Machine-learning estimates, not calculations

{"compound": "monoclinic ZrO2", "system": "interstitial Be as a nearest neighbour of one H atom in an interstitial position", "method": "ML-HSE06", "remark": "shallow levels aren't counted", "transition level for +1/-1 relative to the VBM [eV]": 4.71}
{"compound": "wurtzite GaN", "system": "complex of W on the Ga site and a Zn_Ga substitution", "method": "ML-HSE06", "neutral binding energy [eV]": 3.16}
{"compound": "monoclinic HfO2", "system": "first-neighbour pair formed by Al occupying one Hf site and an interstitial Cr atom", "method": "estimated HSE06", "remark": "shallow levels aren't counted", "transition level above valence band (+3/+2) [eV]": 1.53}
{"compound": "rutile SnO2", "space_group": "P42/mnm", "system": "B on Sn's site next to interstitial H", "method": "estimated HSE06", "remark": "shallow levels aren't counted", "+2/+1 ionization level above the VBM [eV]": 0.17}